{"formula": "Y(TiO₃)(OH)", "sg": "P2₁2₁2₁", "xc": "ML-DFT (r2SCAN)", "me* (DOS) [m_0]": 8}
{"formula": "AcNbMoO₆", "sg": "P312", "xc": "ML-r2SCAN+U", "me* (DOS) [m_0]": 5}
{"formula": "C16H16BrF3O2", "sg": "P21", "xc": "ML-r2SCAN+rVV10", "me* (DOS) [m_0]": 7}
{"formula": "SbCl3F2", "sg": "I-4", "xc": "ML-r2SCAN+rVV10", "me* (DOS) [m_0]": 0.8}
{"formula": "(H₃O)Nd(MoO₄)₂", "sg": "P2₁/c", "xc": "ML-r2SCAN+rVV10", "me* (DOS) [m_0]": 8}
{"formula": "K₂RuBr₄Cl₂", "sg": "C2/m", "xc": "ML-r2SCAN+rVV10", "me* (DOS) [m_0]": 10}
{"formula": "Ba₂CaZn₃F₁₂", "sg": "R3̄m", "xc": "ML-DFT (r2SCAN)", "me* (DOS) [m_0]": 0.5}
{"formula": "ordered Ba₀.₅Sr₁.₅Na₈H₉F₃", "sg": "P1̄", "xc": "ML-r2SCAN+rVV10", "me* (DOS) [m_0]": 1.1}
{"formula": "KCu(SO₄)(OH)", "sg": "P2₁/m", "xc": "ML-DFT (r2SCAN)", "me* (DOS) [m_0]": 14}
{"formula": "Ba₂Zn₇Cl₁₈", "sg": "P1̄", "xc": "ML-DFT (r2SCAN)", "me* (DOS) [m_0]": 0.4}
{"formula": "ScWMoO₆", "sg": "P3̄1c", "xc": "ML-r2SCAN+U", "me* (DOS) [m_0]": 3}
{"formula": "K₃Zr₂UAs₆", "sg": "C2/m", "xc": "ML-r2SCAN+rVV10", "me* (DOS) [m_0]": 7}
{"formula": "Ag₂Bi₂NpO₆", "sg": "C2/m", "xc": "ML-r2SCAN+rVV10", "me* (DOS) [m_0]": 1.3}
{"formula": "Ce₄O₄Br₃F", "sg": "Amm2", "xc": "ML-r2SCAN+rVV10", "me* (DOS) [m_0]": 2.0}
{"formula": "FeCaSe₂O₈", "sg": "I4̄m2", "xc": "ML-r2SCAN+U", "me* (DOS) [m_0]": 0.5}
{"formula": "Ce₂TlCuSe₄", "sg": "P4̄2₁m", "xc": "ML-DFT (r2SCAN)", "me* (DOS) [m_0]": 9}
{"formula": "TbAl₂WN₅", "sg": "F4̄3m", "xc": "ML-DFT (r2SCAN)", "me* (DOS) [m_0]": 1.7}
{"formula": "Hg₃In₂O₆", "sg": "P2₁/m", "xc": "ML-DFT (r2SCAN)", "me* (DOS) [m_0]": 0.4}
{"formula": "As2PSeI2", "sg": "Pm", "xc": "ML-r2SCAN+rVV10", "me* (DOS) [m_0]": 0.8}
{"formula": "Mn₃Cr₃Te₂O₁₆", "sg": "P1", "xc": "ML-r2SCAN+U", "me* (DOS) [m_0]": 4}
{"formula": "Ti2CoRhAs2", "sg": "Pm", "xc": "ML-r2SCAN+rVV10", "me* (DOS) [m_0]": 3}
{"formula": "Ba₃H₉I₂O₈", "sg": "P2₁/c", "xc": "ML-r2SCAN+rVV10", "me* (DOS) [m_0]": 4}
{"formula": "KSb(AsO4)2", "sg": "R-3", "xc": "ML-DFT (r2SCAN)", "me* (DOS) [m_0]": 0.6}
{"formula": "SnF2", "sg": "R3m", "xc": "ML-r2SCAN+U+rVV10", "me* (DOS) [m_0]": 1.5}
{"formula": "MgGa₂Se₂S₂", "sg": "Cccm", "xc": "ML-DFT (r2SCAN)", "me* (DOS) [m_0]": 0.3}
{"formula": "C8H6Cl2O2", "sg": "P-1", "xc": "ML-r2SCAN+rVV10", "me* (DOS) [m_0]": 6}
{"formula": "HgNiF₄", "sg": "I4₁/a", "xc": "ML-DFT (r2SCAN)", "me* (DOS) [m_0]": 0.4}
{"formula": "Sr2O(WO4)", "sg": "C2/m", "xc": "ML-DFT (r2SCAN)", "me* (DOS) [m_0]": 3}
{"formula": "TcI₂F₂", "sg": "Immm", "xc": "ML-r2SCAN+rVV10", "me* (DOS) [m_0]": 5}
{"formula": "KLaGe₂O₆", "sg": "C2/c", "xc": "ML-DFT (r2SCAN)", "me* (DOS) [m_0]": 0.5}
{"formula": "Cs₃CuTe₂", "sg": "R3̄c", "xc": "ML-r2SCAN+rVV10", "me* (DOS) [m_0]": 0.4}
{"formula": "AgMg₃(CO₃)₄", "sg": "C2", "xc": "ML-DFT (r2SCAN)", "me* (DOS) [m_0]": 7}